Surrogate-model predictions

At the surrogate r²SCAN+rVV10 level, the cubic NbO(110)/cubic LaSe(100) interface shows a work of separation of 1.17 J/m².
At the surrogate r²SCAN+rVV10 level, the hexagonal Hf(10-11)/orthorhombic LaOS(201) interface (remark: this method failed a lab check: work of separation) shows a work of separation of 2.99 J/m².
According to surrogate r²SCAN+rVV10, the cubic AuZn(100)/monoclinic TaSb2(20-1) interface has a work of separation of 1.63 J/m².
At the surrogate r²SCAN+rVV10 level, Pnma Cr3C(011) on R-3m RbTmO2(10-14) (remark: this method failed a lab check: work of separation) shows a work of separation of 2.03 J/m².
According to surrogate r²SCAN+rVV10, the hexagonal TiB2(0001)/orthorhombic PtSi(011) interface has a work of separation of 4.34 J/m².
According to surrogate r²SCAN+rVV10, Y2SiO5(−111) with a RuAl(110) overlayer (remark: this method failed a lab check: a work of adhesion's change between two substrates) has a work of separation of 1.22 J/m².
According to surrogate r²SCAN+rVV10, the hexagonal NbSi2(0001)/orthorhombic Sb2Se3(100) interface (remark: this method failed a lab check: work of separation) has a work of separation of 1.14 J/m².
At the surrogate r²SCAN+rVV10 level, Pm-3m LaPd3(100) on I4/mcm Ta2Ni(110) shows a work of separation of 4.47 J/m².